Estimates, from a fitted model

For each compound: ML-estimated electron effective mass [m₀]; ML-estimated coefficient of thermal conductivity [W/(cm K)]; ML-estimated bandgap [eV]; ML-estimated bulk modulus [gigapascals]
tetragonal CdNd₂Se₄ [I4̄] 0.277, 0.011, 1.8, 61
Ba₂Rb₆As₂PbO₁₂ 0.59, 0.0076, 3.1, 44
BeP₂ 0.54, 0.38, 1.7, 80
Sr3Al2P4 0.67, 0.024, 2.0, 56
Sr2Zn3Ag12O11 0.57, 0.008, 2.0, 80
Zn₀.₉₈Cd₀.₀₂O 0.246, 0.23, 3.1, 140
Er₂Br₃ 1.49, 0.011, 0.9, 26
SrIn₂Se₄ 0.270, 0.011, 2.4, 33
AgLi₂P 0.238, 0.034, 1.3, 53
Al5Sb6In 0.317, 0.10, 1.6, 55
DyAlBr₆ 1.45, 0.0069, 4.6, 12
Cd₁.₁₅In₁.₇Sn₀.₁₂₇₅Co₀.₀₂₂₅O₄ 0.226, 0.051, 3.1, 160
hexagonal ScTeH [P6̄m2] 0.373, 0.056, 1.3, 79
BrSbTe 0.266, 0.010, 1.4, 23
Cs2ZrO3 0.65, 0.012, 4.9, 48
Mg6Si4C 0.404, 0.051, 1.0, 67
Cs₃InAs₂ 0.253, 0.0063, 1.1, 15
Si0.7Ge0.3P 0.440, 0.13, 1.5, 36
Sr₀.₉₆La₀.₀₄SnO₃ 0.377, 0.038, 4.4, 160
Li₁.₆₇As₀.₆Se₁.₃₃ 0.75, 0.011, 2.0, 27
SbBr 0.273, 0.010, 1.1, 17
AlZn3GaO6 0.309, 0.13, 3.8, 170
I₂O₇ 0.74, 0.056, 3.1, 28
Lu3PbCl13 1.99, 0.009, 4.6, 21
HgSc₂Se₄ 0.163, 0.013, 1.0, 69
In₀.₁₅Al₀.₈₅N 0.340, 0.15, 4.6, 190
LiY₄InS₈ 0.62, 0.016, 2.6, 70
Cu₀.₉Au₀.₁Cl 0.474, 0.0050, 3.0, 40
cubic Zn₀.₉Cd₃.₁Se₄ [F4̄3m] 0.110, 0.035, 1.8, 54
MgGeAs₂ 0.096, 0.08, 1.5, 63
Rh₀.₀₃₆₄Ir₀.₈₇₃₆Se₂ 0.72, 0.046, 0.73, 120
trigonal Te₀.₉₉₅S₀.₀₀₅ [P3₁21] 0.074, 0.019, 0.34, 19